Machine-learning estimates, not calculations

compound & functional & W_sep [J/m2] \\
\hline
Cu2GeTe3 (121)/ZrMo2 (111) & ML-r²SCAN+rVV10 & 3.31 \\